Compound	Space group	Method	Separation between the lowest conduction band and the next one of the same spin [eV]
tetragonal CaFeS2	P-4m2, No. 115	ML-r2SCAN+rVV10	0.29